Ti6AgSb in #225 | ML-r2SCAN meta-GGA | reflectance (dip in reflectance) 47.4 %